Within ML-r2SCAN, the (1 0 -1) surface plane of PbMg(SO4)2 in C2/m is found to have an ionization potential (IP) of 7.72 eV.

Within ML-r2SCAN, the (0 0 1) surface plane of V2O5 in P4/nmm is found to have an ionization potential (IP) of 8.43 eV.

Within ML-r2SCAN+rVV10, the (1 0 2) surface plane of AgZn2InSe4 in I-42m is found to have an ionization potential (IP) of 5.78 eV.

Within ML-r2SCAN+rVV10, the (103) surface of ZnIn2GeP4 in I-42m is found to have an ionization potential (IP) of 5.39 eV.

Within ML-r2SCAN, the (10-14) surface of Tl8Sn5O14 in R-3c is found to have an ionization potential (IP) of 4.98 eV.

The (2 1 3) surface plane of Ga7Ni7GeSb2Te18 in P-1 was studied in ML-r2SCAN, where its ionization potential (IP) equals 4.83 eV.

The (1 2 0) surface plane of Zn2OSe in Pna21 was studied in ML-r2SCAN, where its ionization potential (IP) equals 5.99 eV.

The (001) surface of Pd(AsF6)2 in P-1 was studied in ML-r2SCAN+rVV10, where its ionization potential (IP) equals 9.99 eV.

The (10-11) surface plane of LaN in P63mc was studied in ML-r2SCAN+rVV10, where its ionization potential (IP) equals 2.26 eV.

The (1 0 0) surface plane of CsPbAsSe3 in P213 was studied in ML-r2SCAN+rVV10, where its ionization potential (IP) equals 4.57 eV.

Within ML-r2SCAN+rVV10, the (1 1 0) surface plane of Mg4ZnSnAs2O9 in P42/mbc is found to have an ionization potential (IP) of 4.91 eV.

Within ML-r2SCAN, the (0 0 1) surface plane of Gd2W2O9 in Pm is found to have an ionization potential (IP) of 7.74 eV.

Within ML-r2SCAN+rVV10, the (011) surface of PbSc2Te4 in Cccm is found to have an ionization potential (IP) of 5.38 eV.

The (101) surface of Na4PbO3(O2) in P-1 was studied in ML-r2SCAN, where its ionization potential (IP) equals 4.50 eV.

The (1 4 1) surface plane of ZnH2 in Ibam was studied in ML-r2SCAN, where its ionization potential (IP) equals 6.41 eV.

The (10-12) surface plane of BaCaTh2O6 in P-3m1 was studied in ML-r2SCAN, where its ionization potential (IP) equals 4.78 eV.

The (10-11) surface plane of NaSbSe2 in P-3m1 was studied in ML-r2SCAN+rVV10, where its ionization potential (IP) equals 4.53 eV.

The (2 1 5) surface plane of LiAl2AsTe2 in I-4m2 was studied in ML-r2SCAN+rVV10, where its ionization potential (IP) equals 5.54 eV.

The (0 1 2) surface plane of C7H8N4 in P21212 was studied in ML-r2SCAN+rVV10, where its ionization potential (IP) equals 5.65 eV.

Within ML-r2SCAN+rVV10, the (210) surface of SiOTe7I5 in Pcca is found to have an ionization potential (IP) of 5.59 eV.

Within ML-r2SCAN, the (0 0 1) surface plane of AgFe3S5 in P21 is found to have an ionization potential (IP) of 6.01 eV.

Within ML-r2SCAN, the (0 0 1) surface plane of ZrTiSnO5 in Pmmn is found to have an ionization potential (IP) of 5.42 eV.

Within ML-r2SCAN, the (110) surface of GeC in Pm-3n is found to have an ionization potential (IP) of 5.32 eV.

The (1 0 1) surface plane of Ba2Sb2O5 in Pnma was studied in ML-r2SCAN, where its ionization potential (IP) equals 4.43 eV.